Machine-learning estimates, not calculations

According to ML-predicted r2SCAN+rVV10, Pm-3m TbZn(110) on I4/mmm Ba4Sb2O(001) (remark: this method failed a lab check: work of separation) has a work of separation per unit area of 1.1 J/m^2.

According to ML-predicted r2SCAN+rVV10, P4/mbm V3B2(100)/I-4 ZnAl2Te4(100) (remark: this method failed a lab check: work of separation) has a work of separation per unit area of 1.9 J/m^2.